Pd5Co6Mn (Cmmm); ML-r2SCAN, quasi-harmonic to first order; αV/3 at 300 K (r2SCAN) 13.3 ppm/°C